Estimated by a model fitted to DFT

Task: estimate the surrogate r2SCAN+rVV10 result for Fm-3m MnS(100) on I4/mmm SrO2(001).
Answer: work of separation (WoS) 1.03 J/m^2

Q: What does surrogate r2SCAN+rVV10 give for TbTe(100) (Fm-3m) on KCl(110) (Fm-3m) (remark: this method failed a lab check: work of separation)?
A: The work of separation (WoS) is 0.35 J/m^2.

Task: estimate the surrogate r2SCAN+rVV10 result for TaSb2(001) (C2/m) on Cu3Sn(100) (Pmmn).
Answer: work of separation (WoS) 2.35 J/m^2

Task: estimate the surrogate r2SCAN+rVV10 result for Pm-3m LaPb3(110) on Fm-3m Ir(100).
Answer: work of separation (WoS) 3.47 J/m^2